Machine-learned estimates follow: all values approximate what the named method would give, and none is a calculation or measurement. Some random noise has been added.

According to surrogate DFT-HSE06, the pairing energy for neutral pair from neutral constituents (positive means attraction) for W on Ge's site next to interstitial Ni in diamond-cubic Ge (Fd-3m) equals 1.7 eV.
Surrogate DFT-HSE06 predicts the binding energy of the complex (neutral defects, positive means attraction) for a Co–Li defect pair (CoGe–LiGe) in germanium to be 1.1 eV.
According to surrogate DFT-HSE06, the pair binding energy (neutral defects, energy cost of separating the pair) for Co(Si)-Cr(Si) in diamond cubic Si equals about 1.3 eV.
The predicted binding energy (positive if they attract) (between neutral defects) for a substitutional Re impurity at the Ge site complexed with the vanadium interstitial in zinc blende SiGe (F-43m, ordered alloy phase), using surrogate DFT-HSE06, is 1.9 eV.
At the surrogate DFT-HSE06 level, the binding energy (positive if they attract) (between neutral defects) for Cd_Ge–W_Si in zinc blende SiGe (#216, chemically ordered alloy) is 0.3 eV.
Note on a C–Te defect pair (CSi–TeSi) in diamond cubic elemental silicon (Fd$\bar{3}$m, No. 227): complex binding energy (neutral defects, > 0 is attractive) with surrogate DFT-HSE06 is 0.9 eV.
Applied to B on Si's site next to interstitial Zn in diamond cubic Si (Fd-3m), surrogate DFT-HSE06 gives the binding energy (positive if they attract) (between neutral defects) as 1.66 eV.
For an extra Cl atom between lattice sites added to a vacancy decorated with three N on adjacent substitutional sites in Ge, the neutral-interstitial binding energy at the surrogate DFT-HSE06 level of theory is 4.40 eV.
The predicted neutral-interstitial binding energy for one Zn atom in an interstitial position attached to a monovacancy with one As substituted in its first shell in diamond cubic Si (Fd-3m), using surrogate DFT-HSE06, is 4.8 eV.
At the surrogate DFT-HSE06 level, the pairing energy (neutral pair from neutral constituents, > 0 is attractive) for Zr on Ge's site next to interstitial B in zinc-blende SiGe (F-43m, an ordered alloy) is about 1.4 eV.
Modelling an interstitial tungsten atom complexed with a substitutional carbon impurity at the silicon site (W_{i}–C_{Si}) in zincblende SiGe (an ordered alloy) with surrogate DFT-HSE06, one finds that the binding energy (positive if they attract) (between neutral defects) is 0.14 eV.
The predicted E_b for neutral defects (positive if bound) for a complex of a substitutional selenium impurity at the silicon site and a platinum interstitial defect in zinc-blende Si0.5Ge0.5 (F-43m, No. 216, chemically ordered alloy), using surrogate DFT-HSE06, is about 0.8 eV.
With exchange and correlation described by surrogate DFT-HSE06, the binding energy of the added interstitial for interstitial Ag trapped by a vacancy decorated with three S on adjacent substitutional sites in silicon (Si) (remark: all defects neutral) is 2.7 eV.
The surrogate DFT-HSE06 functional places the sequential binding energy (energy with which the preformed neutral cluster holds one further neutral interstitial) for the GeV cluster in diamond cubic Si (Fd-3m) after capturing an extra F atom between lattice sites at 3.3 eV.
